Estimates for ideal, clean interfaces

ML-estimated r2SCAN+rVV10 run on Ta-terminated TaN(10−12) (tungsten carbide structure) covered by CoAl(110) (remark: this method has passed no lab check, and failed one on pairs that react) finished: work of separation = 3.72 J/m²
ML-estimated r2SCAN+rVV10 run on P-3m1 Ni2In3(0001) on Fm-3m Cs2PbCl6(111) (remark: this method failed a lab check: work of separation) finished: work of separation = 1.2 J/m²
ML-estimated r2SCAN+rVV10 run on SrNb4O6(001) (P4/mmm)/CsGeI3(11-20) (R3m) interface (remark: this method failed a lab check: work of separation) finished: work of separation = 0.66 J/m²
ML-estimated r2SCAN+rVV10 run on SrNbO3(100) (Pnma)/LaLuO3(001) (Pnma) interface (remark: this method failed a lab check: work of separation) finished: work of separation = 2.85 J/m²
ML-estimated r2SCAN+rVV10 run on LaMg(100) (Pm-3m)/CaF2(110) (Fm-3m) interface (remark: this method failed a lab check: work of separation) finished: work of separation = 0.64 J/m²
ML-estimated r2SCAN+rVV10 run on RbTbSe2(10-14) (R-3m)/KErS2(0001) (R-3m) interface finished: work of separation = 0.33 J/m²
ML-estimated r2SCAN+rVV10 run on Pm-3m NbIr3(100) on P4/mmm NbRu(101) finished: work of separation = 5.45 J/m²
ML-estimated r2SCAN+rVV10 run on Fm-3m Ir(111) on Pm-3m NiAl(110) finished: work of separation = 4.85 J/m²
ML-estimated r2SCAN+rVV10 run on Mo2N(001) (anti-anatase structure) covered by Sr(111) (remark: this method has passed no lab check, and failed one on pairs that react) finished: work of separation = 1.7 J/m²
ML-estimated r2SCAN+rVV10 run on SrPd2(100) (Fd-3m)/CoSi(100) (P213) interface finished: work of separation = 2.55 J/m²
ML-estimated r2SCAN+rVV10 run on Pnma PtGe(001) on Cmcm DyCl3(010) (remark: this method failed a lab check: work of separation) finished: work of separation = 0.41 J/m²
ML-estimated r2SCAN+rVV10 run on La(111) (Fm-3m)/BaO2H2(001) (P21/c) interface (remark: this method failed a lab check: work of separation) finished: work of separation = 1.07 J/m²
ML-estimated r2SCAN+rVV10 run on CdBr2(0001) (P63mc) [4H polytype]/InN(10-10) (P63mc) interface finished: work of separation = 0.36 J/m²
ML-estimated r2SCAN+rVV10 run on YSi2(11-20) (P6/mmm)/LiPd(10-10) (P-6m2) interface finished: work of separation = 2.74 J/m²
ML-estimated r2SCAN+rVV10 run on PtSe2(0001) (P-3m1)/YbIn(100) (Pm-3m) interface finished: work of separation = 1.72 J/m²
ML-estimated r2SCAN+rVV10 run on Pd2Si(10-10) (P-62m)/Ru(0001) (P63/mmc) interface finished: work of separation = 3.92 J/m²